Estimates for ideal, clean interfaces

surrogate r2SCAN+rVV10 run on cubic AuZn (100) deposited on cubic Y2Ti2O7 (100) (remark: this method failed a lab check: work of separation) finished: W_sep = 1.22 J/m^2
surrogate r2SCAN+rVV10 run on orthorhombic CaAg (010) deposited on C15 ScNi2 (110) finished: W_sep = 2.15 J/m^2
surrogate r2SCAN+rVV10 run on La (001) bonded to VB (111) (remark: this method has passed no lab check, and failed one on pairs that react) finished: W_sep = 2.89 J/m^2
surrogate r2SCAN+rVV10 run on Zn (0001) bonded to Ta-terminated Ta2B (001) (remark: this method has passed no lab check, and failed one on pairs that react) finished: W_sep = 3.12 J/m^2